{"compound": "triclinic C9H22ClNO6", "space_group": "P-1, triclinic", "method": "ML-hybrid DFT (HSE06)", "predicted band gap [eV]": 6.8}